Machine-learning estimates, not calculations

ML-estimated HSE06 predicts that As on Ge's site next to K on Ge's site in diamond-cubic Ge (Fd-3m) has an E_bind (isolated defects minus complex) for (As_{Ge}–K_{Ge})^2- formed from As_{Ge}^+ + K_{Ge}^3- of 1.43 eV.
ML-estimated HSE06 gives Al on Hf's site next to O on Hf's site in monoclinic HfO2 (P21/c) an E_bind (isolated defects minus complex) for n-type limit, E_F = E_c of -0.03 eV.
surrogate HSE06 gives the sulfur-silicon pair (S_{O}–Si_{Al}) in theta-aluminum oxide an E_bind (isolated defects minus complex) for (S_{O}–Si_{Al})^+ formed from S_{O}^0 + Si_{Al}^+ of 0.21 eV.
ML-estimated HSE06 predicts that the potassium-oxygen pair (K_{i}–O_{i}) in α-quartz silicon dioxide (P3_221) has an E_bind (isolated defects minus complex) for (K_{i}–O_{i})^2+ formed from K_{i}^+ + O_{i}^+ of -0.76 eV.
ML-predicted HSE06 gives the niobium-sulfur pair (Nb_{Zr}–S_{O}) in monoclinic zirconium dioxide (P2_1/c) an E_bind (isolated defects minus complex) for (Nb_{Zr}–S_{O})^7+ formed from Nb_{Zr}^+ + S_{O}^6+ of -0.82 eV.
estimated HSE06 gives the phosphorus-titanium pair (P_{C}–Ti_{C}) in 4H-silicon carbide (P6_3mc) an E_bind (isolated defects minus complex) for neutral defects of 0.46 eV.
estimated HSE06 predicts that the carbon-fluorine pair (C_{i}–F_{i}) in GaN (gallium(III) nitride) has an E_bind (isolated defects minus complex) for (C_{i}–F_{i})^+ formed from C_{i}^2+ + F_{i}^- of 2.28 eV.
ML-predicted HSE06 predicts that the calcium-nickel pair (Ca_{Ga}–Ni_{Ga}) in beta-gallium(III) oxide (C2/m) has an E_bind (isolated defects minus complex) for neutral defects of 0.95 eV.